Estimated by a model fitted to DFT

NiSi₂(110) deposited on MgF₂(100) | ML-estimated r²SCAN+rVV10 (remark: this method failed a lab check: work of separation) | work of separation: 0.26 J/m²
Nb₂Se(001) deposited on LaZn(110) | ML-estimated r²SCAN+rVV10 | work of separation: 1.46 J/m²
Zr₂InN(0001) deposited on Co₂FeAl(111) | ML-estimated r²SCAN+rVV10 | work of separation: 4.53 J/m²
CoSi₂(111) deposited on HgPo(100) | ML-estimated r²SCAN+rVV10 | work of separation: 1.3 J/m²
R-3m PdCoO2(0001) on Fd-3m HfMo2(110) | ML-estimated r²SCAN+rVV10 | work of separation: 5.74 J/m²
CdGeAs₂(110) deposited on LaScO₃(100) | ML-estimated r²SCAN+rVV10 | work of separation: 1.14 J/m²
CoF₂(100) deposited on Ge(110) | ML-estimated r²SCAN+rVV10 | work of separation: 1.07 J/m²
Si(110) deposited on Ca₃AsN(100) | ML-estimated r²SCAN+rVV10 | work of separation: 1.69 J/m²